non-crystalline bismuth germanium strontium oxide (Bi0.75Ge0.15Sr0.1O1.525)
functional: ML-DFT-r2SCAN
remark: a learned potential made the glass
static dielectric constant: 21.6

Cr4SeS5 [P1]
functional: ML-r²SCAN+rVV10
formation energy: -1.01 eV atom⁻¹

Ca2Zn9Hg4O15 [C2], carriers: both
functional: ML-HSE06 with spin-orbit coupling where it matters, averaged at 300 K, over all directions
avg. mh* at the HSE06 level: 2.56 m0

SnS2 (101) surface [Fdd2, #43], from the bulk band edges
functional: ML-DFT-HSE06
ionisation energy: 7.08 eV

L12 CuAu3(111)/trigonal SrMg2As2(0001) interface, lattice match 2
functional: ML-r²SCAN+rVV10 with HSE06 band edges
remark: this method failed a lab check
n-SBH: 1.04 eV

Zn2Ga2O7 [Fd-3m, #227]
functional: ML-r²SCAN+U
elastic shear modulus: 67 GPa

CBr2F2 (012) surface [Fdd2, #43]
functional: ML-r²SCAN+rVV10
γ_surf: 0.10 J/m^2

BaYTe2F [P4/mmm, #123]
functional: ML-r²SCAN+rVV10
effective mass of a hole (m*h): 0.40 m0

Sr3GeO (210) surface [Pnma, #62], from the bulk band edges
functional: ML-DFT-HSE06
ionisation energy: 2.20 eV

inverse spinel MgGa2O4 [P4122, #91], point defect Ge_Ga
functional: ML-DFT-HSE06
remark: further charges may be stable
trap level Et − Ev (1+/0): 4.66 eV

GaWScO6 (001) surface [P2/c, #13]
functional: ML-DFT-r2SCAN
ionisation energy: 7.51 eV

Y3Au3Bi4 [I-43d, #220], point defect Ba_Bi
functional: ML-r²SCAN+rVV10 with HSE06 band edges
remark: further charges may be stable
acceptor ionization energy (0/1−): 0.07 eV

bilayer LuSe3
functional: ML-r²SCAN+rVV10
remark: this method failed a lab check
work of adhesion: 0.385 J/m^2

KAg3O4 [Pm-3n]
functional: ML-DFT-r2SCAN
free-carrier plasma frequency: 2.98 eV

CdGeN2 [I-42d, #122], point defect Al_Ge
functional: ML-DFT-HSE06
remark: further charges may be stable
acceptor ionization energy (0/1−): 0.35 eV

glassy (ZnO)0.323(TiO2)0.323(BaO)0.312(Ta2O5)0.042
functional: ML-r²SCAN with HSE06's shift
remark: a learned potential made the glass; this method failed a lab check
predicted Eg (Tauc): 4.53 eV